Surrogate-model predictions

[ML-r²SCAN] SiC [F-43m], Ta migration by the vacancy mechanism, 3C, on Si's site, paired with a vacancy of Si, charge +1: migration barrier = 5.75 eV